Neural-network predictions for real and hypothetical materials (not simulated directly):

Compound	Space group	Method	Plasma energy ħω_p [eV]
rhombohedral Ba2Sr3ScPdAu6	R-3m, rhombohedral	ML-r²SCAN	3.81
hexagonal Zr10Pt21C2N6	P6, hexagonal	ML-r²SCAN	1.93
tetragonal Ca2Sn7CuP3	I-4m2, tetragonal	ML-r²SCAN	3.29
CeInAl3	I4mm	ML-r²SCAN	3.78